* Cd₂InNa₂Cl₇ (Imm2): ML-r2SCAN + spin-orbit coupling spin-orbit-induced spin splitting in the valence band 0.08 meV
* AlInZn₃Se₆ (R3): ML-r2SCAN + spin-orbit coupling spin-orbit-induced spin splitting in the valence band 9.54 meV
* Sr4PdAs2O9 (P1): ML-r2SCAN + spin-orbit coupling spin-orbit-induced spin splitting in the valence band 2.90 meV
* CdSi12H12 (Cc): ML-r2SCAN + spin-orbit coupling spin-orbit-induced spin splitting in the valence band 0.23 meV
* Cu₃Ti₃Y₅Ca₂Li₂S₁₈ (P1̄): ML-r2SCAN + spin-orbit coupling spin-orbit-induced spin splitting in the valence band 0.00 meV
* InScCa₂S₅ (Cmc2₁): ML-r2SCAN + spin-orbit coupling spin-orbit-induced spin splitting in the valence band 0.20 meV
* HfBaF₆ (R3̄m): ML-r2SCAN + spin-orbit coupling spin-orbit-induced spin splitting in the valence band 0.00 meV
* BiO₄Ta (Aem2): ML-r2SCAN + spin-orbit coupling spin-orbit-induced spin splitting in the valence band 3.04 meV
* C₁₂H₁₂N₂O₂Se₂ (P1̄): ML-r2SCAN + spin-orbit coupling spin-orbit-induced spin splitting in the valence band 0.00 meV
* SmGaV2O8 (P-3m1): ML-r2SCAN + spin-orbit coupling spin-orbit-induced spin splitting in the valence band 0.00 meV
* TaNa₂SCl₅ (I4mm): ML-r2SCAN + spin-orbit coupling spin-orbit-induced spin splitting in the valence band 0.00 meV
* K₂AsTe₂ (P2₁2₁2₁): ML-r2SCAN + spin-orbit coupling spin-orbit-induced spin splitting in the valence band 19.23 meV
* RbK5As2 (P3m1): ML-r2SCAN + spin-orbit coupling spin-orbit-induced spin splitting in the valence band 0.27 meV
* C₁₆H₁₃BrO₂Cr (Cc): ML-r2SCAN + spin-orbit coupling spin-orbit-induced spin splitting in the valence band 4.35 meV
* AlSrLiN₂ (P2₁/c): ML-r2SCAN + spin-orbit coupling spin-orbit-induced spin splitting in the valence band 0.00 meV
* ThInCsCl₆ (P3̄1c): ML-r2SCAN + spin-orbit coupling spin-orbit-induced spin splitting in the valence band 0.00 meV
* YSCl (Pmmn): ML-r2SCAN + spin-orbit coupling spin-orbit-induced spin splitting in the valence band 0.00 meV
* C9H11ClN2O (P-1): ML-r2SCAN + spin-orbit coupling spin-orbit-induced spin splitting in the valence band 0.00 meV
* HgKF₃ (Pm3̄m): ML-r2SCAN + spin-orbit coupling spin-orbit-induced spin splitting in the valence band 0.00 meV
* CuAgTl₂I₄ (I4̄2m): ML-r2SCAN + spin-orbit coupling spin-orbit-induced spin splitting in the valence band 1.71 meV
* MgPoGd₂O₆ (R3̄): ML-r2SCAN + spin-orbit coupling spin-orbit-induced spin splitting in the valence band 0.00 meV
* Ta₆Ca₃O₆N₈ (P3̄): ML-r2SCAN + spin-orbit coupling spin-orbit-induced spin splitting in the valence band 0.00 meV
* C₇H₇ClO₄ (P1̄): ML-r2SCAN + spin-orbit coupling spin-orbit-induced spin splitting in the valence band 0.00 meV
* K2Ga4O7 (P-31m): ML-r2SCAN + spin-orbit coupling spin-orbit-induced spin splitting in the valence band 0.00 meV